We used a machine-learned model to estimate what the named method would give for every value below; these are not calculations or measurements. Some random noise has been added.

The ML-predicted r2SCAN segregation energy for the Nb interstitial at the interface that Si(110) forms with In (remark: an idealized interface) is -1.7 eV.
If you need the interstitial detachment energy (cost of moving the added interstitial far from the cluster, all species neutral) for silicon containing one W atom in an interstitial position attached to the Se4V complex, ML-predicted HSE06 gives 0.2 eV.
The ML-predicted r2SCAN prediction for the dopant segregation energy (positive if the dopant prefers the semiconductor interior to every interface site) of a single Al atom replacing Si at the buried interface of Zr5Te4 (relaxed from COD 8101423)-covered Si(001) (remark: an idealized interface) is -1.8 eV.
Applied to bixbyite-type Sc2O3(110) covered first with Zr at a dose of 1.2e15 cm^-2 and then with Bi(0001) (remark: this method failed a lab check: a work of adhesion's change between two substrates), ML-predicted r2SCAN+rVV10 gives the relaxed work of separation (impurity left on the energetically preferred surface) as about 1.9 J/m².
Density functional theory with ML-predicted r2SCAN+rVV10 puts the interfacial work of separation for an overlayer of CuAu(101) on tugarinovite-type WO2(100) with C at a coverage of 0.80 ML at the buried interface (remark: this method has passed no lab check, and failed one on pairs that react) at 1.0 J/m2.
With exchange and correlation described by ML-predicted r2SCAN, the interfacial segregation energy (energy at the preferred interface site, taking the semiconductor interior as zero) for substitutional P on the Si site at the buried interface of amorphous SiO2-covered Si(001) (remark: an idealized interface; a learned potential made the glass) is -0.22 eV.
As for a cluster of one Te and two Sb substituted next to a vacancy in Si, the total binding energy (fully separated minus clustered, neutral charge states throughout) with ML-predicted HSE06 comes out at 6.1 eV.
